A fitted model's guesses for possibly hypothetical materials (not calculations).

Calculations on PtO2(010) (Pnnm) on a LiAlGe(110) (F-43m) substrate with ML-r²SCAN+rVV10 with HSE06 band edges yield a valence band offset Ev(PtO2) − Ev(LiAlGe) of -1.2 eV.
With ML-r²SCAN+rVV10 with HSE06 band edges, we obtain for Ca3GeO(121) (Imma) on a SrBi2O4(100) (C2/m) substrate a valence band offset Ev(Ca3GeO) − Ev(SrBi2O4) of 3.7 eV.
With ML-r²SCAN+rVV10 with HSE06 band edges, we obtain for RbNdSe2(0001) (R-3m) on an InP(111)A (F-43m) substrate, lattice match 2 (remark: 4f levels left out) a valence band offset Ev(RbNdSe2) − Ev(InP) of 1.2 eV.
Calculations on Pnna GeAsSe(001) on Pnma Ca2GeO4(101) with ML-r²SCAN+rVV10 with HSE06 band edges yield a valence band offset Ev(GeAsSe) − Ev(Ca2GeO4) of 0.2 eV.